Estimates, from a fitted model

For each compound: ML-estimated band gap [eV]; ML-estimated Debye temperature [K]
K3Sb0.11Bi1.89Br9: 2.55, 133
Pnma Sr2C: 1.29, 223
KAsSnO5: 3.95, 381
Al4Te3: 1.51, 239
Mn0.2TeSn0.8: 0.37, 184
CuHg0.97Zn0.03SbSe3: 0.90, 168
CeSeO3: 2.91, 352
Sc0.98La0.02H3O3 (P6_3/m, #176): 5.87, 497
KTbS1.94Te0.06: 3.47, 288
Cs0.4Rb0.6Tl0.84Cl3: 2.70, 131
Sr5Ge2SeO12: 4.23, 391
Cs2VAgSe4: 1.41, 133
Ca2ZrPO6: 5.27, 563
Cs2SCl6: 2.74, 149
Na3BeAlSi2S8 (P2_12_12, #18): 4.00, 309
Mg3Cd3Ag4Ge2S12: 2.53, 243